Estimates, from a fitted model

For each compound: ML-estimated band gap [eV]; ML-estimated thermal conductivity [W/(m K)]
Na5CoClO2 | 2.14, 2.35
BaGd2MgS5 | 2.74, 1.01
BaSbBrO2 | 3.49, 1.22
K2NiGeSe4 | 1.21, 0.98
Eu(AlSe2)2 | 2.78, 1.47
BaSe0.3Te0.7 | 3.14, 3.13
K1.98Na0.02MoO4 | 4.73, 1.79
Ge0.79Pb0.21Se | 0.92, 0.68
CeHo3Se1.8S4.2 | 1.55, 1.30
La1.88Tb0.12NCl3 | 4.12, 1.41
Ti0.6Ge0.4O2 | 3.21, 5.6
GaN0.9999C0.0001 | 3.37, 181
SrBr2O6 | 5.31, 1.63
Se0.99PtI0.01 | 0.85, 8.3
Ti1.7Fe1.3O4 | 1.10, 3.77
Li0.99Zn0.05Ge1.95Ga0.01N3 | 3.85, 18.7